According to ML-r²SCAN, a neutral O vacancy in Sr3CdO4 (space group I-43m) (O-rich) has a formation energy E_f of 5.00 eV.
At the ML-r²SCAN level, the neutral Nb vacancy (VNb) in Li₄SbNb₃O₁₂ (space group R3, No. 146) (Nb-rich) shows a formation energy E_f of 14.51 eV.
At the ML-r²SCAN level, the neutral Se vacancy (VSe) in LaYSe₂ (lanthanum yttrium selenide) (space group R3̄m, No. 166) (Se-rich) shows a formation energy E_f of 4.67 eV.
According to ML-r²SCAN, the neutral Sr vacancy (VSr) in Sr₆TiO₈ (strontium titanium oxide) (space group Fm3̄m, No. 225) (Sr-rich) has a formation energy E_f of 7.73 eV.
At the ML-r²SCAN+rVV10 level, a neutral Hg vacancy in MgZn4Si6HgAs12 (space group Amm2) (Hg-rich) shows a formation energy E_f of 1.35 eV.
At the ML-r²SCAN level, the neutral N vacancy (VN) in Sc₈ThN₉ (scandium thorium nitride) (space group I4/mmm, No. 139) (N-rich) shows a formation energy E_f of 3.77 eV.
At the ML-r²SCAN level, the neutral Lu vacancy (VLu) in LuCo₂C₂ (lutetium cobalt carbide) (space group I4/mmm, No. 139) (Lu-rich) shows a formation energy E_f of 4.45 eV.
According to ML-r²SCAN, a neutral O vacancy in BaLaAlTiO6 (space group R3) (O-rich) has a formation energy E_f of 6.27 eV.
According to ML-r²SCAN, a neutral O vacancy in MgSi(BO3)2 (space group R-3) (O-rich) has a formation energy E_f of 6.93 eV.
According to ML-r²SCAN, a neutral Pt vacancy in NiBPtF9 (space group P-1) (Pt-rich) has a formation energy E_f of 8.72 eV.
At the ML-r²SCAN level, a neutral O vacancy in AuSc7B24O48 (space group C2) (O-rich) shows a formation energy E_f of 1.78 eV.
According to ML-r²SCAN+rVV10, the neutral Te vacancy (VTe) in Sn₄TeSe₃ (space group Pmn2₁, No. 31) (Te-rich) has a formation energy E_f of 2.03 eV.
According to ML-r²SCAN, the neutral B vacancy (VB) in Ca₂BN₂F (space group Pnma, No. 62) (B-rich) has a formation energy E_f of 5.17 eV.
At the ML-r²SCAN+rVV10 level, a neutral Se vacancy in Ga2GeSe4 (space group P-3m1) (Se-rich) shows a formation energy E_f of 1.83 eV.
At the ML-r²SCAN level, the neutral Co vacancy (VCo) in Co₅Ge₄ (cobalt germanide) (space group C2/m, No. 12) (Co-rich) shows a formation energy E_f of 0.22 eV.
At the ML-r²SCAN level, the neutral O vacancy (VO) in C₁₁H₁₀O₅ (space group P2₁, No. 4) (O-rich) shows a formation energy E_f of 2.26 eV.